Q: What does ML-r²SCAN give for CsH₅P₂O₈ [P4/nbm, #125]?
A: The electron effective mass m* is 0.52 m_0.

Q: What does ML-r²SCAN give for Tc₂HgO₈ [P3̄, #147]?
A: The electron effective mass m* is 2.9 m_0.